Estimates for ideal, clean interfaces

| Formula | Theory | Remark | Ideal work of separation [J/m²] |
|---|---|---|---|
| rhombohedral Ti2O3(0001)/B2 NdZn(111) interface | estimated r2SCAN+rVV10 | - | 2.83 |
| P4/mbm Ta3B2(110) on I41md TaP(001) | estimated r2SCAN+rVV10 | - | 5.55 |
| Ccce AuSn4(001) on Im-3m W(110) | estimated r2SCAN+rVV10 | - | 2.71 |
| tetragonal TiGa3(112)/orthorhombic Si2N2O(110) interface | estimated r2SCAN+rVV10 | this method failed a lab check: work of separation | 2.01 |
| hexagonal Mo2GaC(0001)/monoclinic Co2Al9(011) interface | estimated r2SCAN+rVV10 | - | 4.32 |
| Pna21 LiB3O5(100) on Pnma GdAlO3(100) | estimated r2SCAN+rVV10 | - | 2.16 |
| body-centered cubic W(110)/rhombohedral Sr2NI(0001) interface | estimated r2SCAN+rVV10 | this method failed a lab check: work of separation | 0.36 |
| F-43m ZnSe(110) on P-4m2 InGaP2(100) [zincblende (110)] | estimated r2SCAN+rVV10 | - | 1.42 |
| cubic Nb3Pt(110)/orthorhombic TiSi(110) interface | estimated r2SCAN+rVV10 | - | 4.74 |
| hexagonal Ti2AlC(0001)/tetragonal PaAs2(001) interface | estimated r2SCAN+rVV10 | - | 3.11 |
| MgCu2-type YNi2(111)/hexagonal MgB2(10-11) interface | estimated r2SCAN+rVV10 | - | 3.12 |
| cubic HoTl(110)/tetragonal MoO2(100) interface | estimated r2SCAN+rVV10 | - | 2.41 |